Output of a DFT surrogate for real and hypothetical materials.

At the ML-r2SCAN+rVV10 level, Sb(0001) deposited on Ta2O5(110) (remark: this method failed a lab check) shows a work of separation of 0.45 J/m².
According to ML-revTPSS, intermetallic Mg3InGa8 (P3m1) has an energy of formation of -0.02 eV per atom.
According to ML-r2SCAN+rVV10, ordered AgIn0.5Ga0.5S2 (C2/m) (300 K) has an isotopically pure lattice thermal conductivity of 1.36 W/(m K).
According to ML-r2SCAN with HSE06 band edges, the cadmium self-interstitial (Cd_i) in ordered Cd0.2Mg0.8O (I-4m2) (remark: further charges may be stable) has a transition level above valence band (+1/0) of 3.27 eV.
According to ML-r²SCAN, rubidium neptunium niobium oxide (Rb2NpNb3O12) (R-3m) has an energy of formation of -2.74 eV per atom.
At the ML-r²SCAN level, crystalline Au3W/a-Al2O3 (remark: a learned potential made the glass) shows a unrelaxed work of separation of 1.17 J/m².
At the ML-r2SCAN with HSE06's shift level, amorphous Ga-Ti-O (cation ratio Ga:Ti = 84:16) (remark: a learned potential made the glass; this method failed a lab check) shows a predicted Tauc gap of 4.04 eV.
According to ML-r²SCAN, amorphous SiLaAlON (19 at.% Si, 17.1 at.% La, 1.9 at.% Al, 52.7 at.% O and 9.3 at.% N) (remark: a learned potential made the glass) has a static dielectric constant of 14.6.
According to ML-r²SCAN, a (111) slab of intermetallic Ta4AuGa (C2/m) has a work function of 4.11 eV.
According to ML-HSE06 on a learned potential's paths, oxygen vacancy (Va_O) diffusion in bismuth aluminum oxide (BiAlO3) (Pcca) (ion charge: 2, path: the easiest) has a migration barrier of 0.61 eV.
According to ML-r2SCAN+U, Ca6Ta2CrO20 (C2) has an energy of formation of -2.44 eV per atom.
At the ML-r2SCAN+rVV10 level, the (100) surface of Cs2CdBr4 (P21/c) shows an ionization potential of 6.15 eV.
According to ML-r²SCAN, lanthanum yttrium cobalt carbide (LaYCo2C2) (Cm) has a bulk modulus of 111 GPa.
At the ML model of a dielectric-dependent hybrid with spin–orbit coupling level, Sr0.5Pb0.5Sn0.75Ti0.25O3/YxBi1−xScO3 (x = 0.5), pseudomorphic on BiScO3(001) (remark: this method failed a lab check) shows an electron barrier from the first layer into the second of 0.47 eV.
At the ML model of a learned potential level, amorphous Si-Se-Ge (41 at.% Se and 6 at.% Ge, balance Si) shows a density of 3.40 g/cm³.
At the ML-r2SCAN+rVV10 with HSE06 band edges level, interstitial Sc in GaSc2As3 (Cc) (remark: further charges may be stable) shows a transition level above valence band (+1/0) of 1.06 eV.
At the ML-PBEsol level, a (20-1) slab of Sc4Se3S2 (C2/m) shows a work function of 3.79 eV.
At the ML-r2SCAN+rVV10 level, amorphous Ti51Sr35Y14 oxide (remark: a learned potential made the glass) shows a Young's modulus of 84 GPa.
According to ML-r²SCAN, an isolated Sr impurity in bcc W has a heat of solution from its element of 6.27 eV.
At the ML-r²SCAN level, Ti4O3N2 (C2) shows an energy of formation of -2.60 eV per atom.
At the ML-r²SCAN level, amorphous hafnium yttrium tantalum oxide (Hf0.45Y0.36Ta0.19O1.915) (remark: a learned potential made the glass) shows a static dielectric constant of 19.7.
At the ML-r²SCAN level, a (100) slab of HfGeO4 (Cmmm) (from the bulk band edges) shows an ionization potential of 7.96 eV.
According to ML-r2SCAN+rVV10 with HSE06 band edges, Nb(110) on La2SiO5(−101) (X1 oxyorthosilicate structure) has an electron barrier of 1.94 eV.
According to ML-r²SCAN, a pair of Nb_Fe and Fe_Nb antisite defects in scandium niobium iron silicide (Sc12Nb2FeSi5) (P63/mmc) (charge: 0) has an energy to exchange two nearby atoms of 1.06 eV.